| Formula | Symmetry | Theory | Remark | Result |
|---|---|---|---|---|
| amorphous Ba0.55W0.45O1.9 | - | ML-r2SCAN+rVV10 | a learned potential made the glass | elastic modulus (E) 35.5 GPa |
| Ba3ZrO5 | No. 130 | ML-r2SCAN meta-GGA | - | estimated electronic band gap 3.51 eV |
| Ba6Ga9Ge4Bi3Pd38 | No. 143 | ML-r2SCAN meta-GGA | - | plasma frequency 2.40 eV |
| V2AlC(0001) (P63/mmc)/ZnSe(110) (F-43m) interface | - | ML-r2SCAN+rVV10 with HSE06 band edges | this method failed a lab check | φBn 0.20 eV |
| amorphous Ta0.81Ga0.12Si0.07O2.345 | - | ML-r2SCAN meta-GGA | a learned potential made the glass | static relative permittivity εr 15.6 |
| Ti5N3 | No. 193 | ML-r2SCAN meta-GGA | without LO-TO splitting | maximum zone-center phonon frequency (no LO-TO splitting) 624 cm-1 |
| amorphous Al0.51Si0.38Ti0.11O1.745 | - | an ML model of a learned potential | - | mass density 2.62 g/cc |
| Fm-3m ScAs(100) on P4mm BaTiO3(110) | - | ML-r2SCAN+rVV10 | this method failed a lab check | work of separation W_sep 1.13 J/m^2 |